monoclinic Mg4VSi4Ru10Pt (P2_1/m)
functional: ML-r2SCAN meta-GGA
Fermi-level DOS including spin-orbit effects: 0.591 per eV per atom

tetragonal V4Zn5Pd (P4/mmm)
functional: ML-r2SCAN meta-GGA
remark: probably metallic, and in good metals electrons carry most of the heat
minimum lattice thermal conductivity: 1.01 W/(m K)